# Properties predicted by machine learning (not first-principles results)

We ran ML-HSE06 hybrid DFT on BaSn$_2$Br$_6$ (P$\bar{3}$1m) and found that its electronic part of the relative permittivity (ε$_{el}$) is 4.1. We ran ML-r²SCANh on Ca$_3$OsPt (Pm$\bar{3}$m) and found that its predicted bandgap is 0.0 eV. We ran ML-r2SCAN meta-GGA on AgTiSe$_2$ (Fd$\bar{3}$m) and found that its incompressibility is 77 GPa. When the a-SiO$_2$/a-HfO$_2$ heterostructure with a ternary oxide interlayer of 75 cation% Ho and 25 cation% Ac is calculated with ML-r2SCAN meta-GGA (remark: a learned potential made the glass; this method failed a lab check; the HfO2 is largely crystalline), the threshold voltage shift is -0.41 V. We ran ML-RPBE on the (211) surface of Pd5ZnSb (P4/mmm) and found that its work function Φ is 4.5 eV. We ran ML-r²SCAN+rVV10 with HSE06 band edges on P21/m ZrSe3(001) on F-43m CdSe(110) and found that its valence-band edge of the film above that of the substrate is 0.2 eV. When amorphous Si57N43 at 2.652 g/cm³ is calculated with ML-r²SCAN+rVV10 (remark: a learned potential made the glass), the ΔE$_f$ is -0.7 eV/atom. We ran ML-r2SCAN meta-GGA on the PdSn$_3$/c-BN(001) interface and found that its specific interfacial energy is 4.6 J/m^2.